Estimated by a model fitted to DFT

Crystal  Method  Remark  Work of interfacial separation [J/m²]
FeRh(110) [Pm-3m]/K₂PdCl₄(201) [P4/mmm] junction  surrogate r²SCAN+rVV10  this method failed a lab check: work of separation  1.1
C2/m TaAs2(20-1) on Fddd RuAl2(111)  surrogate r²SCAN+rVV10  this method failed a lab check: work of separation  2.03
ScS(100) [Fm-3m]/FeRh(100) [Pm-3m] junction  surrogate r²SCAN+rVV10  -  1.96
PrMg(110) [Pm-3m]/Ti(10-11) [P6₃/mmc] junction  surrogate r²SCAN+rVV10  -  2.5